Estimates, from a fitted model

For each compound: ML-estimated band gap E_g [eV]; ML-estimated highest Γ-point phonon frequency [cm-1]
SnSiS₃ (#14) | 2.6, 601
Ga₁.₉₄Sn₀.₀₆O₃ | 5.0, 778
MgHfN₂ | 2.6, 613
Pb₀.₂₁Fe₀.₇₉O | 1.6, 584
As₂S₀.₁WO₇.₉ | 3.5, 1112
In₀.₂Ga₀.₈Te (#12) | 1.3, 273
KAlTe2 | 2.7, 334
Li₃Ba₄Sm₂Y₃Te₁₃ | 1.7, 226